Surrogate-model predictions

surrogate r2SCAN+rVV10 gives a MgCu<sub>2</sub> (100) [Fd-3m]/LiTa<sub>3</sub>O<sub>8</sub> (110) [C2/c] junction (remark: this method failed a lab check: work of separation) a work of separation of 1 J/m².

surrogate r2SCAN+rVV10 gives a KNbO<sub>3</sub> (010) [Amm2]/Sb<sub>2</sub>S<sub>3</sub> (100) [Pnma] junction a work of separation of 0.5 J/m².

surrogate r2SCAN+rVV10 predicts that a W (110) [Pm-3n]/CoAl (110) [Pm-3m] junction has a work of separation of 4.6 J/m².

surrogate r2SCAN+rVV10 predicts that P63/mmc Tm(0001) on I-42d CuInS2(101) (remark: this method failed a lab check: work of separation) has a work of separation of 2.9 J/m².

surrogate r2SCAN+rVV10 predicts that C2/c Cu6Sn5(001) on P21/c Pd7Se2(001) has a work of separation of 2.5 J/m².

surrogate r2SCAN+rVV10 gives a CuI (10-10) [P6<sub>3</sub>mc]/V<sub>2</sub>O<sub>5</sub> (001) [P2<sub>1</sub>/m] junction a work of separation of 0.4 J/m².

surrogate r2SCAN+rVV10 predicts that Pa-3 PdAs2(111) on R-3m Sb2Te2Se(0001) (remark: this method failed a lab check: work of separation) has a work of separation of 0.8 J/m².

surrogate r2SCAN+rVV10 predicts that a TiGa<sub>3</sub> (001) [I4/mmm]/ThOSe (001) [P4/nmm] junction (remark: this method failed a lab check: work of separation) has a work of separation of 0.8 J/m².

surrogate r2SCAN+rVV10 gives a Hf (10-10) [P6<sub>3</sub>/mmc]/ZrO<sub>2</sub> (100) [P4<sub>2</sub>/nmc] junction (remark: this method failed a lab check: work of separation) a work of separation of 2.2 J/m².

surrogate r2SCAN+rVV10 predicts that a Si (100) [Fd-3m]/CdP<sub>2</sub> (100) [Pna2<sub>1</sub>] junction has a work of separation of 1.7 J/m².

surrogate r2SCAN+rVV10 gives an YB<sub>2</sub> (10-10) [P6/mmm]/Hf<sub>5</sub>Si<sub>3</sub> (0001) [P6<sub>3</sub>/mcm] junction a work of separation of 5.4 J/m².

surrogate r2SCAN+rVV10 gives a LaZn (110) [Pm-3m]/Y<sub>2</sub>C (10-14) [R-3m] junction a work of separation of 1.5 J/m².

surrogate r2SCAN+rVV10 predicts that a SrNbO<sub>3</sub> (100) [Pnma]/Mo<sub>2</sub>B (001) [I4/mcm] junction has a work of separation of 2.5 J/m².

surrogate r2SCAN+rVV10 gives Fd-3m Bi2Ir2O7(100) on Fd-3m C(110) (remark: this method failed a lab check: work of separation) a work of separation of 1.9 J/m².

surrogate r2SCAN+rVV10 predicts that Pm-3m YPt3(111) on P-4m2 Ga2AsP(100) [zincblende (110)] (remark: this method failed a lab check: work of separation) has a work of separation of 2 J/m².

surrogate r2SCAN+rVV10 predicts that a BiO<sub>2</sub> (111) [C2/c]/Mg<sub>2</sub>V<sub>2</sub>O<sub>7</sub> (001) [P-1] junction has a work of separation of 1.2 J/m².

surrogate r2SCAN+rVV10 predicts that a LiPb (10-11) [R-3m]/InTaO<sub>4</sub> (010) [P2/c] junction (remark: this method failed a lab check: work of separation) has a work of separation of 1.9 J/m².

surrogate r2SCAN+rVV10 predicts that Bi(0001) on Li2O(111) (antifluorite structure) (remark: this method failed a lab check: a work of adhesion's change between two substrates) has a work of separation of 0.3 J/m².

surrogate r2SCAN+rVV10 gives P-3m1 Ta2C(10-10) on Pmc21 AlInN2(100) [wurtzite (11-20)] (remark: this method failed a lab check: work of separation) a work of separation of 3.9 J/m².

surrogate r2SCAN+rVV10 predicts that the Pt (001)–InTaO<sub>4</sub> (−111) interface (remark: this method failed a lab check: a work of adhesion's change between two substrates) has a work of separation of 1.3 J/m².

surrogate r2SCAN+rVV10 gives a ZrNi<sub>3</sub> (10-10) [P6<sub>3</sub>/mmc]/Mg<sub>2</sub>Si (111) [Fm-3m] junction (remark: this method failed a lab check: work of separation) a work of separation of 2.3 J/m².

surrogate r2SCAN+rVV10 gives Cmcm AgCuS(010) on P4/nmm PrOI(001) a work of separation of 0.3 J/m².

surrogate r2SCAN+rVV10 gives an Ir<sub>2</sub>Si (100) [Pnma]/CaGeN<sub>2</sub> (001) [I-42d] junction (remark: this method failed a lab check: work of separation) a work of separation of 3.1 J/m².

surrogate r2SCAN+rVV10 predicts that a MgPd (110) [Pm-3m]/HfZrO<sub>4</sub> (001) [P-1] [baddeleyite (001)] junction (remark: this method failed a lab check: work of separation) has a work of separation of 1.4 J/m².